Surrogate-model predictions

## gallium arsenide (GaAs), complex formed by a Si atom occupying a Ga lattice site and an Al atom occupying a Ga lattice site
ML-estimated HSE results
pair binding energy (neutral pair from neutral constituents, energy cost of separating the pair): -0.02 eV

## germanium (Ge), complex formed by an interstitial Li atom and substitutional Mg
ML-predicted HSE results
pair binding energy (Mg_Ge (q = -2) + Li_i (q = +1) -> (Mg_Ge–Li_i) (q = -1), energy cost of separating the pair): 0.71 eV

## rutile GeO2 in P42/mnm, C on O's site next to O on Ge's site
ML-HSE results
pair binding energy (C_O (q = +4) + O_Ge (q = 0) -> (C_O–O_Ge) (q = +4), energy cost of separating the pair): 4.77 eV

## rhombohedral lanthanum aluminate, complex formed by a P atom occupying an O lattice site and a Hf atom occupying an Al lattice site
estimated HSE results
pair binding energy (Fermi energy at the conduction band edge, energy cost of separating the pair): 0.28 eV